Rough figures, taken from calculations and perturbed at random.

Note that the approximate r2SCAN+rVV10 with HSE06 band edges valence band discontinuity ΔEv (positive if higher in ZrSe3) for a vertical PbI2/ZrSe3 heterostructure of monolayers (remark: this method failed a lab check: barrier for holes) is 1.10 eV.
Entry for diffusion of the Sc_Al-V_Al complex in cubic aluminum arsenide (AlAs) (F-43m, #216, zinc-blende, 3- charge state): approximate HSE06 peak energy of the highest guest-atom jump = about 0.32 eV.
Approximate HSE06 predicts the metastable double donor level (+2/+1) below Ec for the F_O–H_i center in rhombohedral LaAlO3 to be about 0.2 eV.
Density functional theory with approximate r2SCAN puts the dopant segregation energy (interface minus Si bulk) for In in place of Ge or Si at the interface of Si0.5Ge0.5 on Si(001) (0.84×10¹⁴ per cm²) (remark: the alloy is an ordered stand-in) at -0.3 eV.
The approximate HSE06 with spin–orbit coupling valence band discontinuity ΔEv (positive if higher in GaSb) for the GaSb–GaAs1−xSbx (x = 0.5625) heterointerface, pseudomorphic on GaSb(001) is about 0.09 eV.
Checked the approximate HSE06 ΔE (main interface site → interstitial site in bulk GaAs) for Cl as an interstitial at the interface of In0.25Ga0.75As on GaAs(001) (1.56×10¹⁴ per cm²) and got 0.39 eV.
The p-type barrier height obtained with approximate r2SCAN with HSE06 band edges for CoSn2 on InAlAs2(001) (remark: this method failed its lab check) is 0.8 eV.
